FeSi4Rh3 (P-6m2, hexagonal), (11-22) facet | ML-r²SCAN | adsorption energy of F by r2SCAN: -1.55 eV
Zn6Y2Ba (P6/mmm, hexagonal), (11-21) facet | ML-r²SCAN | adsorption energy of H by r2SCAN: -0.62 eV
GaO2 (P42/mnm, tetragonal), (110) facet | ML-RPBE | adsorption energy of O by RPBE: 3.20 eV
TaRu (P21/m, monoclinic), (001) facet | ML-r²SCAN | adsorption energy of H by r2SCAN: -0.76 eV
Al2PtRh6 (P-62m, hexagonal), (10-12) facet | ML-RPBE | adsorption energy of H by RPBE: -0.51 eV
SnZnAg2Te2S2 (C2, monoclinic), (110) facet | an ML model of the study of adsorption in HSE06 (starting from r2SCAN+rVV10's structures) | adsorption energy of S by HSE06: 0.54 eV
Ti2La2C3 (C2/m, monoclinic), (001) facet | an ML model of the study of adsorption in HSE06+D4 (starting from r2SCAN's structures) | adsorption energy of H by HSE06+D4: -1.19 eV
Ni3CuP8 (C2/m), (101) surface | ML-RPBE | adsorption energy of CH3 by RPBE: 0.40 eV
indium arsenide (F-43m, cubic), (110) facet | ML-RPBE | adsorption energy of O by RPBE: 1.35 eV
CoYO2 (P63/mmc, hexagonal), (10-10) facet | an ML model of the study of adsorption in HSE06 (starting from r2SCAN's structures) | adsorption energy of H by HSE06: 0.06 eV
InRh3O6 (Cmmm), (221) surface | ML-RPBE | adsorption energy of Cl by RPBE: -0.61 eV
iron monostannide (P6/mmm, hexagonal), (0001) facet | ML-RPBE | adsorption energy of C by RPBE: 2.04 eV